ScPtSi in P-62m, #189, interchange of one Pt atom and one Si atom, charge: 0 by ML-DFT (r2SCAN) => site-exchange energy for two neighboring atoms 1.64 eV
Ho2S3 in P21/m by ML-DFT (r2SCAN) => electron effective mass m* 0.63 m_0
KLi2NdBi2 in P-3m1, #164 by ML-r2SCAN+rVV10 => effective mass of a hole (m*h) 0.268 m_0
NbPTe3Se in Cmmm, #65 by ML-r2SCAN+rVV10 => enthalpy of formation -0.29 eV atom⁻¹